Q: What does ML-r2SCAN with HSE06 band edges give for 3C-SiC(110) covered by YRh5 (remark: this method failed a lab check)?
A: The hole barrier is 1.60 eV.

Q: What does ML-r2SCAN+rVV10 give for monoclinic RbNa2PbI5 (C2/m)?
A: The density is 4.41 g/cm³.

Task: estimate the ML-r2SCAN+rVV10 result for NbOSI (Pm).
Answer: volume 23.3 Å³ per atom

Task: estimate the ML-r2SCAN+rVV10 with HSE06 band edges result for orthorhombic LaCrO3(100) on cubic Bi2Sn2O7(110).
Answer: conduction offset (film less substrate) 1.43 eV

Q: What does ML-DFT (r2SCAN) give for orthorhombic AuMg5Pd2 (Immm)?
A: The interband ε2 (0.5 eV) is 92.

Q: What does ML-r2SCAN+rVV10 give for monoclinic C12O12Cl2N2Pt (C2/c)?
A: The estimated least direct gap is 1.68 eV.

Q: What does ML-DFT (r2SCAN) give for orthorhombic La3Re2RuO12 (Cmcm)?
A: The lowest plasmon is 3.4 eV.

Task: estimate the ML-DFT (r2SCAN) result for SrTiCuH2 (I-4m2).
Answer: elastic constant (C44) 35.5 GPa

Q: What does ML-DFT (r2SCAN) give for cubic Ir3CuBe4 (Im-3m)?
A: The bulk over shear modulus is 2.06.

Q: What does ML-r2SCAN+U give for monoclinic Cd3Cu3(SbO4)4 (C2)?
A: The volume is 12.2 Å³ per atom.

Task: estimate the ML-DFT (r2SCAN) result for tetragonal Ca5Fe7CoBiRh2 (I4/mcm).
Answer: rms Fermi velocity 2.38 ×10⁵ m/s

Task: estimate the ML-r2SCAN, against HSE06's band edges result for a substitutional Pt impurity at the Ga site (Pt_Ga) in orthorhombic GaTaO4 (Pnc2).
Answer: defect's deepest level, from the nearer band edge 2.20 eV

Task: estimate the ML-DFT (r2SCAN) result for rock-salt TbSb.
Answer: density 7.84 g/cm³

Q: What does ML-DFT (r2SCAN) give for triclinic CdBiS2ClF6 (P1)?
A: The elastic constant (C13) is 14 GPa.

Q: What does ML-DFT (r2SCAN) give for tetragonal Zn5Co4Ir (P4/mmm)?
A: The sunlight absorbed by an opaque piece is 39.0 %.

Q: What does ML-DFT (r2SCAN) give for tetragonal SmSn3Ge3Bi2BrO16 (P4/mmm)?
A: The strongest infrared line is 582 cm-1.

Q: What does ML-r2SCAN+rVV10 give for Sb8Te3As2Se3 (I4/mmm)?
A: The elastic constant (C66) is 46.3 GPa.

Task: estimate the ML-DFT (r2SCAN) result for tetragonal Ta3Ru23WAu7 (P4/nmm).
Answer: size of the spin polarisation at Fermi level 1.5 %

Task: estimate the ML-DFT (r2SCAN) result for tetragonal Y2Pd5Au (I4/mmm).
Answer: density 10.8 g/cm³

Task: estimate the ML-r2SCAN+rVV10 result for Cs6Gd3HoLu2Te12 (Imm2).
Answer: distance to the next conduction band of its spin 0.02 eV

Q: What does ML-DFT (r2SCAN) give for orthorhombic ZrCoRhIr (Pmmm)?
A: The longitudinal sound speed is 5.27 km/s.

Q: What does ML-r2SCAN+U give for trigonal Zn4SnO5 (P3m1)?
A: The electron mass (in the ab plane) is 0.34 m_e.

Q: What does ML-hybrid DFT (HSE06) give for cubic MgSe2O4 (Fd-3m)?
A: The reflectance below the gap is 0.087.

Task: estimate the ML-r2SCAN+rVV10 result for cubic Fr2ReCl6 (Fm-3m).
Answer: volume 30.7 Å³ per atom